Learned estimates of DFT results (not calculations):

When the junction between β-AlGaO3 and β-Al0.25In0.25Ga1.5O3, pseudomorphic on β-Al1.5In0.5O3(001) is calculated with an ML model of a dielectric-dependent hybrid+SOC (remark: this method failed a lab check), the hole barrier from the first layer into the second is -0.12 eV.

We ran ML-HSE06 hybrid DFT on Cl_{S} in CuInS2 (P-4m2) (remark: further charges may be stable) and found that its transition level above valence band (0/-1) is 1.32 eV.

When the GaAs (110)–ScPd3 interface is calculated with ML-r2SCAN meta-GGA, the interface energy is 0.43 J/m².

When PPt2PbS6 (C2) is calculated with ML-r2SCAN+rVV10, the bulk modulus is 46.0 GPa.

When InSbO3 (P2_1/c) is calculated with ML-r2SCAN meta-GGA, the static permittivity is 12.5.

We ran ML-r2SCAN meta-GGA on ordered Ga3Sn0.5Ge1.5Rh (R3m) and found that its shear modulus is 26.0 GPa.

When PbF2 (110) on top of hexagonal CdS (11-20) is calculated with ML-r2SCAN+rVV10 with HSE06 band edges, the valence offset (film less substrate) is -1.39 eV.

We ran ML-r2SCAN+U on LaScZnFeO6 (Pc) and found that its bulk modulus is 153 GPa.

We ran ML-r2SCAN with HSE06 band edges on K_{Ba} in Ba(AsF6)F (P-1) (remark: further charges may be stable) and found that its transition level above valence band (0/-1) is 2.02 eV.

When amorphous Sb77La23 oxynitride with 27% N is calculated with ML-HSE06 hybrid DFT (remark: a learned potential made the glass), the estimated gap with tail states is 2.95 eV.

When the junction between Ga0.5625Al0.4375Sb and Al0.4375In0.5625Sb, pseudomorphic on AlAs0.25Sb0.75(001) is calculated with ML-HSE06+SOC (remark: this method failed a lab check), the electron barrier from the first layer into the second is -0.11 eV.

When a Ca2GaTaO6(010) slab (C2/m) is calculated with ML-r2SCAN meta-GGA, the surface energy is 1.35 J/m².